Estimates for ideal, clean interfaces

Q: What does estimated r2SCAN+rVV10 give for the Nb(110)–CrB-type YSi(010) interface (remark: this method has passed no lab check, and failed one on pairs that react)?
A: The work of interfacial separation per unit area is 2.4 J/m2.

Task: estimate the estimated r2SCAN+rVV10 result for tetragonal Ti₅Si₄(101) with a cubic ZrC(100) overlayer.
Answer: interface separation energy 2.6 J/m2

Q: What does estimated r2SCAN+rVV10 give for P-6m2 MoP(10-10) on Fm-3m Al(110)?
A: The interface separation energy is 2.1 J/m2.

Task: estimate the estimated r2SCAN+rVV10 result for cubic CdS(100) with a cubic ScPt₃(110) overlayer (remark: this method failed a lab check: work of separation).
Answer: interface separation energy 2.4 J/m2

Q: What does estimated r2SCAN+rVV10 give for P63/mcm Zr5Al3C(10-10) on Pm-3m Pd3Sn(100)?
A: The interface separation energy is 4.5 J/m2.

Task: estimate the estimated r2SCAN+rVV10 result for tetragonal CdGeAs₂(110) with a cubic BaSnO₃(110) overlayer.
Answer: interface separation energy 1.3 J/m2

Task: estimate the estimated r2SCAN+rVV10 result for I41/amd ScVO4(100) on P-3m1 Nd2O2S(0001).
Answer: interface separation energy 1 J/m2

Task: estimate the estimated r2SCAN+rVV10 result for cubic NaF(100) with a cubic NbC(100) overlayer (remark: this method failed a lab check: work of separation).
Answer: interface separation energy 1 J/m2

Q: What does estimated r2SCAN+rVV10 give for cubic NbC(100) with an AuCu3-type TmIn₃(110) overlayer?
A: The interface separation energy is 1.7 J/m2.

Task: estimate the estimated r2SCAN+rVV10 result for the Re(0001)–sinoite-type Si₂N₂O(010) interface (remark: this method failed its lab check).
Answer: work of interfacial separation per unit area 2.6 J/m2

Q: What does estimated r2SCAN+rVV10 give for P4mm PbTiO3(100) on Pm-3m TlBr(110)?
A: The interface separation energy is 0.7 J/m2.

Task: estimate the estimated r2SCAN+rVV10 result for Fm-3m ScAs(100) on Fm-3m LiF(100) (remark: this method failed a lab check: work of separation).
Answer: interface separation energy 0.5 J/m2